tetragonal Sr4BiAs2 (#122)
functional: ML-r²SCAN+rVV10
DOS at the Fermi level (SOC included): 0.76 per eV per atom

triclinic Ti4Mn4FeRuRh10 (#1)
functional: ML-DFT-r2SCAN
saturation magnetisation μ_0M_s: 0.864 T

hexagonal NiSO3 (#168)
functional: ML-DFT-r2SCAN
band gap E_g neglecting spin-orbit coupling (r2SCAN): 2.50 eV

K2ZnZrSe4 (Cc)
functional: ML-r²SCAN+rVV10
energy distance from the lowest conduction band to the next: 0.35 eV